Estimates, from a fitted model

# ML-estimated band gap [electron-volts]; ML-estimated ε_0; ML-estimated bulk modulus B [GPa]; ML-estimated melting temperature [kelvin]; ML-estimated volume per atom [Å³]
Li1.15Cu0.85ZnSnS4 | 2.0 9 55 1197 21
CuAl0.27Sn0.73Te2 | 0.67 15 40.4 890 29
NaI0.25Cl0.75 [Fm-3m, No. 225] | 6.9 6.3 21.9 998 26
Ba0.9Mn0.1PrCuS3 | 2.1 15 57 1504 23
Ti3TlGeSe7 | 0.57 34 40.7 1181 23
SnSe1.2S0.8 | 1.5 16 32.3 924 25
TeS2 | 1.8 16 16.3 567 26
Nd4(GeTe4)3 | 0.49 20 40.3 1252 31
Ba4Zn2CO7 | 4.0 14 76 1516 16.8
KYHgSe3 | 2.4 14 31.8 1215 28
Y2FeSe0.08S3.92 [P-3m1, No. 164] | 1.6 13 73 1741 22
K4Al3.8Ga0.2Si19 | 1.1 15 70 1186 21
Rb0.93Mo1.5Sc1.5Se3 | 0.75 16 47.6 1579 24
Sm4ErGa3O12 | 4.9 16 163 2021 13.1
HSr2Nb3O10 | 3.4 46 109 1614 13.0
Ag2Ga2SiS6 | 3.1 9 47.8 1139 21
Cl4FeLi | 2.5 7.6 20.7 620 22
CdN2Zr | 2.2 46 170 1954 13.1
NaPb0.28Sn1.72N3 [Cmc21, No. 36] | 1.8 16 109 1290 14.2
K2Er2Ti3O10 | 3.4 65 139 1823 12.5
K0.4Rb0.6FeS2 | 1.3 10 25.5 1109 26
Cu0.22Bi1.96Sb0.04Se3 | 0.68 68 40.2 940 28
Cd0.72Zn0.28O | 2.6 15 142 1575 12.7
Dy4TiW2Se4S8 | 0.68 21 66 1611 22
SbS2 | 1.7 80 29.3 813 24
PrSbSe2O | 0.9 56 59 1329 23
Bi0.35Sb1.65Te3 [R-3m, No. 166] | 0.19 190 38.7 860 32
Br4CsInO12 | 4.8 7.9 19.4 640 17.3
K0.85Rb0.15Cu2BiS3 | 1.3 21 33.9 965 23
F [Cmce] | 6.2 2.7 3.89 75.6 15.3
RbTbAsP3O11 | 5.3 8 47.7 1171 14.4
NaBi0.94Sb0.06O3 | 2.6 13 63 1212 14.2